Estimates for ideal, clean interfaces

We ran estimated r2SCAN+rVV10 on the B2 YAg(110)/monoclinic Ni3Sn4(001) interface and found that its work of interfacial separation is 2.38 J m⁻².